Machine-learning estimates, not calculations

* P6_3/mmc Pm (0001) with a P4_2/mnm CrO2 (100) overlayer: ML-predicted r2SCAN+rVV10 work of separation 3.54 J/m²
* P-6m2 MoC (10-10) with a P2_13 PtAl (110) overlayer: ML-predicted r2SCAN+rVV10 work of separation 3.21 J/m²